Crystal & Method & Remark & Schottky barrier to the conduction band [eV] \\
\hline
monolayer MoSi2N4 on RuAl(110) & ML-r2SCAN+rVV10 with HSE06 band edges & this method failed a lab check & 0.6 \\
TaSe$_{2}$–ML GaS interface & ML-r2SCAN+rVV10 with HSE06 band edges & this method failed a lab check & 1.9 \\
CoSi$_{2}$ (111)–ML InSe interface & ML-r2SCAN+rVV10 with HSE06 band edges & this method failed a lab check & 0.7 \\
Sc (10$\bar{1}$0)–ML WSe$_{2}$ interface & ML-r2SCAN+rVV10 with HSE06 band edges & this method failed a lab check & 0.8 \\
monolayer GeS on Rh(100) & ML-r2SCAN+rVV10 with HSE06 band edges & this method failed a lab check & 0.8 \\
Cu (100)–ML phosphorene interface & ML-r2SCAN+rVV10 with HSE06 band edges & this method failed a lab check & 0.4 \\
Ta$_{2}$Se–ML h-BN interface & ML-r2SCAN+rVV10 with HSE06 band edges & this method failed a lab check & 2.6 \\
monolayer SnS on HfSiS & ML-r2SCAN+rVV10 with HSE06 band edges & this method failed a lab check & 1.6 \\
Pt (111)–ML antimonene interface & ML-r2SCAN+rVV10 with HSE06 band edges & this method failed a lab check & 1.0 \\
VS$_{2}$–ML GeS interface & ML-r2SCAN+rVV10 with HSE06 band edges & this method failed a lab check & 2.1 \\
Zn (0001)–ML WSe$_{2}$ interface & ML-r2SCAN+rVV10 with HSE06 band edges & this method failed a lab check & 0.7 \\
TaSe$_{2}$–ML SnS$_{2}$ interface & ML-r2SCAN+rVV10 with HSE06 band edges & this method failed a lab check & 0.7 \\
Co (0001)–ML α-In$_{2}$Se$_{3}$ (octahedral In down) interface & ML-r2SCAN+rVV10 with HSE06 band edges & this method failed a lab check & -0.3 \\
Cd (0001)–ML MoSSe (Se side down) interface & ML-r2SCAN+rVV10 with HSE06 band edges & this method failed a lab check & 0.5 \\
Al (111)–ML SnS interface & ML-r2SCAN+rVV10 with HSE06 band edges & this method failed a lab check & 0.8 \\
ZrC (100)–ML PdSe$_{2}$ interface & ML-r2SCAN+rVV10 with HSE06 band edges & this method failed a lab check & 0.9 \\
monolayer MoTe2 on NiAl(110) & ML-r2SCAN+rVV10 with HSE06 band edges & this method failed a lab check & 0.5 \\
TiC (100)–ML Sb$_{2}$Te$_{3}$ interface & ML-r2SCAN+rVV10 with HSE06 band edges & this method failed a lab check & 0.0 \\
monolayer Sb2Te3 on TiTe2 & ML-r2SCAN+rVV10 with HSE06 band edges & this method failed a lab check & 0.4 \\
Pd (100)–ML PbI$_{2}$ interface & ML-r2SCAN+rVV10 with HSE06 band edges & this method failed a lab check & 1.0 \\
WSi$_{2}$ (110)–ML MoS$_{2}$ interface & ML-r2SCAN+rVV10 with HSE06 band edges & this method failed a lab check & 0.5 \\
As (0001)–ML MoS$_{2}$ interface & ML-r2SCAN+rVV10 with HSE06 band edges & this method failed a lab check & 0.3 \\
Ta (110)–ML Bi$_{2}$Se$_{3}$ interface & ML-r2SCAN+rVV10 with HSE06 band edges & this method failed a lab check & -0.4 \\
Y (0001)–ML HfSe$_{2}$ interface & ML-r2SCAN+rVV10 with HSE06 band edges & this method failed a lab check & 0.2 \\
In (101)–ML SnO interface & ML-r2SCAN+rVV10 with HSE06 band edges & this method failed a lab check & 1.6 \\
monolayer BiOCl on TiS2 & ML-r2SCAN+rVV10 with HSE06 band edges & this method failed a lab check & 1.3 \\
As (01$\bar{1}$2)–ML WS$_{2}$ interface & ML-r2SCAN+rVV10 with HSE06 band edges & this method failed a lab check & 0.7 \\
Mo (110)–ML Bi$_{2}$Te$_{3}$ interface & ML-r2SCAN+rVV10 with HSE06 band edges & this method failed a lab check & -0.7 \\
monolayer GaTe on Fe(100) & ML-r2SCAN+rVV10 with HSE06 band edges & this method failed a lab check & 0.7 \\
Re (10$\bar{1}$0)–ML GeS interface & ML-r2SCAN+rVV10 with HSE06 band edges & this method failed a lab check & 0.8 \\
PtTe–ML BiOBr interface & ML-r2SCAN+rVV10 with HSE06 band edges & this method failed a lab check & 0.0 \\
monolayer arsenene on Sn(101) & ML-r2SCAN+rVV10 with HSE06 band edges & this method failed a lab check & 0.7 \\